Estimates for ideal, clean interfaces

formula  functional  work of separation (WoS) [J/m2]
hexagonal Ta₅N₆(0001) with an α-Ti₃AlC₂(0001) overlayer  ML-predicted r2SCAN+rVV10  2.62